Estimated by a model fitted to DFT

## carborundum (P6₃mc, no. 186), K–vacancy pair moving on the C sublattice, 4H, charge state +1
ML-estimated r2SCAN results
migration barrier: 4.6 eV

## monoclinic HfO2 (P21/c), vacancy of O next to interstitial Cr
ML-predicted HSE06 results
binding energy Eb ((Va_O–Crᵢ)²⁺ formed from Va_O⁺ + Crᵢ⁺, positive = bound): 1.05 eV